Surrogate-model predictions

compound, method, W_sep [J m⁻²]
rhombohedral BaTiO₃(112̄0) with a cubic Lu₂Ti₂O₇(110) overlayer, estimated r2SCAN+rVV10, 1.2
tetragonal Ga₂Te₅(100) with a rhombohedral Ge₄As₂Te₇(0001) overlayer, estimated r2SCAN+rVV10, 0.2
α-Pt₂Si(101) with a C15 MgCu₂(100) overlayer, estimated r2SCAN+rVV10, 2.8
hexagonal HfB₂(0001) with a L12 VIr₃(100) overlayer, estimated r2SCAN+rVV10, 6.9
hexagonal Ti₂GaC(101̄0) with a tetragonal MoSi₂(001) overlayer, estimated r2SCAN+rVV10, 2.7
tetragonal NbAs(103) with a D022 NbGa₃(101) overlayer, estimated r2SCAN+rVV10, 2.1
I4/mmm WSi2(110) on Fm-3m ScB12(111), estimated r2SCAN+rVV10, 4.3
orthorhombic Y₄C₅(010) with an AuCu3-type TmIn₃(111) overlayer, estimated r2SCAN+rVV10, 2.1